amorphous Si76Ti19Ni5 oxide / ML-r2SCAN meta-GGA (remark: a learned potential made the glass) / DC dielectric constant: 5.25
La2AgInS5 in Cmc21 / ML-DFT (PBEsol) / compression modulus: 70 GPa
MnAuBi3 in P21/m, (101) surface / ML-r2SCAN meta-GGA / r²SCAN adsorption energy of H: 0.34 eV
calcium monoselenide in Pm-3m, (211) surface, from the bulk band edges / ML-HSE06 hybrid DFT / ionization energy: 4.58 eV